Output of a DFT surrogate (not simulated directly).

Ba₂Ca₃Nd₁₀P₅O₃₀ (space group P1, triclinic) | ML-r²SCAN | T_Debye: 410 K
MgFeCo₂C (space group C2/m, monoclinic) | ML-r²SCAN | bandwidth of the spin-wave dispersion: 391 meV